Values estimated by a neural network for possibly hypothetical materials (not simulated directly):

1. interface of β-Al0.25In0.25Ga1.5O3 with β-AlGaO3, coherently strained to (001)-oriented β-AlIn0.25Ga0.75O3: an ML model of a dielectric-dependent hybrid + spin-orbit coupling (remark: this method failed a lab check) conduction band offset (β-AlGaO3 relative to β-Al0.25In0.25Ga1.5O3) 0.93 eV
2. C14H19SbO4 in P2_1, No. 4: ML-r²SCAN+rVV10 electron effective mass 6.3 m₀